Task: estimate the ML-HSE result for MgRuSiTi [F-43m, #216].
Answer: electronic permittivity 18.1

Task: estimate the ML-r²SCAN result for a neutral Ag vacancy in BaAgSi2 [Pnma] (Ag-rich).
Answer: formation energy 0.82 eV

Task: estimate the ML-r2SCAN with hybrid band edges result for amorphous Al0.6Y0.4O1.5 on Si (remark: a learned potential made the glass; this method failed a lab check).
Answer: electron barrier 1.70 eV

Q: What does ML-r2SCAN+rVV10 give for Al2TeSe2 [R-3m]?
A: The formation energy is -0.70 eV/atom.

Task: estimate the ML-r²SCAN result for CaSb2O4 [P42/mbc] (temperature: 300).
Answer: mean lattice thermal conductivity with one isotope of each element at 300 K by the Boltzmann equation in r2SCAN 2.64 W/(m K)

Task: estimate the ML-r²SCAN result for the (101) surface plane of B3KO9Sr4 [Ama2, #40].
Answer: surface energy 0.85 J/m2

Task: estimate the ML-r2SCAN+rVV10 result for a neutral tin vacancy defect in GeSnTe3 [P-31m, #162] (Sn-rich).
Answer: formation energy 1.47 eV

Q: What does ML-r²SCAN give for AlGe3Pt4Sr2 [P-4m2, #115]?
A: The estimated band gap is 0.00 eV.

Q: What does ML-r²SCAN give for Ca6Cu2Ga [Immm, #71]?
A: The formation energy is -0.14 eV/atom.

Q: What does ML-r²SCAN give for the (001) surface plane of C3Na2O2 [C2/c, #15] (from the bulk band edges)?
A: The ionization potential is 5.33 eV.

Q: What does ML-r2SCAN+rVV10 give for the GaGeTe bilayer (remark: this method failed a lab check)?
A: The work of separation is 0.251 J/m².

Task: estimate the ML-r2SCAN+rVV10 result for Hf2NTl2 [P-3m1, #164].
Answer: plasma frequency 4.77 eV